These calculated values have been blurred a little, so none is exact

Task: estimate the approximate DFT-HSE06 result for a complex of a W-for-Hf substitution and a C-for-O substitution (WHf–CO) in monoclinic HfO₂ (remark: C_O–W_Hf can rearrange into a lower defect).
Answer: complex binding energy ((C(O)-W(Hf))′′′ from C(O)′′ + W(Hf)′, energy released on pairing) -0.49 eV